- CuAu(101)/Sr2TiO4(001) stack: ML-r2SCAN+rVV10 with HSE06 band edges φ_Bn 1.23 eV
- K(110)/α-cristobalite-structured SiO2(001) stack: ML-r2SCAN+rVV10 with HSE06 band edges φ_Bn 2.20 eV